Estimates, from a fitted model

For each compound: ML-estimated highest zone-centre phonon frequency [cm⁻¹]; ML-estimated thermal conductivity [W/(m K)]; ML-estimated Debye θ [K]; ML-estimated enthalpy of formation [eV per atom]
MoK₃O₈ is 898 1.3 285 -1.38
In0.4042Cr0.1348Nb3S4 is 443 2.3 325 -1.16
Ce₀.₉₁La₀.₀₉O₁.₉ is 513 8 448 -3.80
VMn₄GdP₂O₁₃ is 1072 2.3 459 -2.60
Fe₁.₃₉Ga₀.₆₁O₃ is 713 9 581 -1.86
CoSbSi is 373 15 432 -0.25
PtV₃C is 672 16 398 -0.53
NiNd₂SrO₅ is 721 2.4 368 -3.00
WCdCa₂O₆ is 809 2.4 415 -2.63
PtLi₁₂ is 396 49 273 -0.10
cubic Ba₀.₃₀₇Pr₀.₀₂₀₈Eu₀.₆₇₁₂Ti₁.₀₁O₂.₉₅ (No. 221) is 639 2.7 518 -3.46
Hf₀.₅₃Zr₀.₄₇SiO₄ is 1030 10 646 -3.54
hexagonal FNRb₄ (No. 186) is 333 0.77 148 -0.91
Li2Ca6Cr2N8O is 949 3.5 509 -1.26
Sb₀.₂₇Bi₁.₆₈Se₀.₁₂₂S₂.₉₂₈ is 312 0.62 189 -0.31
Ba0.39Sr0.61TiO3 is 659 4.3 476 -3.45
WBaN₂O is 998 3.8 298 -1.49
P63cm Ba3ScBi3Te9 is 188 0.48 166 -1.03
Ge₂H₃ is 1954 6.2 267 0.16
tetragonal Ge₀.₅Si₀.₅O₂ (No. 136) is 935 35 927 -2.53
Ca₂NaO₆Cl is 980 1.8 436 -1.81
CeInB5O11 is 1419 5.0 575 -2.78
HfNF is 710 6.2 416 -2.82
Zn₃C₃S₉F₇ is 1378 1.5 256 -1.06
TeFeO4 is 820 5.0 435 -1.39
MnFeSe2 is 260 3.2 197 -0.58
CaNdMn2O5.74Se0.3 is 704 2.0 458 -2.72
chromium sulfide chloride is 393 6.5 296 -1.16
SnPtSe₀.₃S₀.₇ is 314 3.8 282 -0.65
cubic In₀.₂Ga₀.₈Sb (No. 216) is 223 8 251 -0.19
RbBi(AsS3)2 is 424 0.62 184 -0.44
ZnPr₂S₄ is 355 1.4 287 -1.98